Read every value below as a machine-learned estimate of what the stated method would give, not as a calculation or measurement. Some random noise has been added.

The short answer is that the ML-predicted HSE binding energy (positive if they attract) (between neutral defects) for Ca on Si's site next to Pd on Si's site in diamond cubic Si (Fd-3m) is 1.8 eV.
Going by ML-predicted HSE, the pair binding energy for neutral pair from neutral constituents (positive = bound) for a calcium substitutional paired with the chromium interstitial in diamond-cubic germanium (Fd-3m, cubic) should be about 2.3 eV.
At the ML-predicted HSE level, the pair binding energy for neutral defects (> 0 is attractive) for interstitial C next to interstitial W in diamond cubic Si (Fd-3m) is 1.69 eV.
The incremental binding energy (separate cluster and interstitial minus the combined complex, all neutral) that ML-predicted HSE assigns to the complex formed when one Na atom in an interstitial position joins a vacancy decorated with two Si on adjacent substitutional sites in diamond-cubic germanium (Fd-3m, #227) is 1.42 eV.
Applied to a Sc-on-Ge substitution next to a Li-on-Ge substitution in zinc-blende SiGe (atomically ordered alloy), ML-predicted HSE gives the association energy (energy cost of separating the pair) for neutral pair from neutral constituents as about 2.9 eV.
In the ML-predicted HSE description of the (Cuᵢ + Ru(Si)) complex in zinc-blende GeSi (F4̄3m, no. 216, compositionally ordered alloy), the binding energy (positive if they attract) (between neutral defects) is 1.89 eV.
Method: ML-predicted HSE; property: capture energy (drop in energy on adding one neutral interstitial to the neutral cluster); structure: an extra Li atom between lattice sites added to a single Al3V defect in diamond-cubic germanium (Fd-3m, cubic); value: 1.4 eV.
In this work, the Eb (neutral pair from neutral constituents, positive if bound) for the Cl–Sc complex (Cl(Si)–Scᵢ) in Si-I at the ML-predicted HSE level is 2.72 eV.
The entry for the complex formed when an extra Li atom between lattice sites joins a vacancy whose nearest neighbours include four P in diamond cubic Si (Fd-3m) (remark: all defects neutral) records the ML-predicted HSE interstitial-to-cluster binding energy as about 2.8 eV.
Evaluating the E_b (neutral defects, isolated defects minus complex) for Ta on Si's site next to Te on Si's site in diamond cubic Si (Fd-3m) with ML-predicted HSE gives about 1.3 eV.
System: a Br–W defect pair (Br(Si)–W(Si)) in zinc-blende SiGe (modeled as an ordered alloy); functional: ML-predicted HSE; E_b (neutral defects, energy released on pairing): 1.72 eV.
The predicted interstitial trapping energy (energy before capture minus energy after, neutral charge states throughout) for diamond-cubic germanium (Fd-3m) containing an extra Cl atom between lattice sites attached to the dopant-decorated vacancy Sb2V, using ML-predicted HSE, is 2.2 eV.
Question: For an extra B atom between lattice sites attached to a vacancy whose nearest neighbours include four Se in diamond cubic Si, what is the neutral-interstitial binding energy in ML-predicted HSE? Answer: 2.5 eV.
